Surrogate-model predictions

| Compound | Method | Work of separation W_sep [J/m²] |
|---|---|---|
| P21/m HfSe3(001) on Fm-3m CsH(100) | ML-r2SCAN+rVV10 | 0.3 |
| fcc platinum(111) covered by monoclinic niobium ditelluride (20-1) | ML-r2SCAN+rVV10 | 1.64 |